Estimates, from a fitted model

For each compound: ML-estimated lattice parameter c [Å]; ML-estimated formation enthalpy [eV atom⁻¹]
ErCuPt2 (P4/nmm): 6.78, -0.86
BaAl2Sn2 (No. 139): 11.63, -0.45
YNi3B2 (No. 191): 4.538, -0.53
Tb2InSb2 (No. 127): 5.83, -0.96
ErTiFe11F (No. 139): 5.40, -0.29
SrCrSnV0.05P2.95O12 (No. 148): 16.84, -2.58
Al8Fe5 (No. 160): 14.32, -0.29
Zn2CuP2 (No. 164): 9.79, -0.29
LiVBAs2O11 (P6122): 9.60, -1.87
K0.92Rb0.08GdS2 (No. 166): 24.41, -2.14
Cu2MoSe4 (No. 121): 9.69, -0.36
IrBe2 (No. 164): 5.16, -0.55
TbSi2Pt2 (No. 139): 9.79, -1.08
MnCdWO6 (P321): 6.47, -1.93
Nb8Pb3 (No. 166): 10.81, -0.08
SmBeSbO (No. 129): 9.78, -1.87
LaIrY (No. 189): 5.15, -0.65
H0.05CdSi0.05P1.95 (No. 98): 6.96, -0.16
La0.05Pr0.95AgSb2 (No. 129): 10.63, -0.77
La2NdBrO4 (No. 123): 10.49, -3.57
LaHf3Cl15 (No. 160): 15.34, -2.17
La2Zr2Pb (P4/mbm): 5.88, -0.42
Rb2V2Ir3CO11 (No. 176): 7.95, -1.65
BaFe0.86Ni0.14S2 (P4/nmm): 9.00, -1.49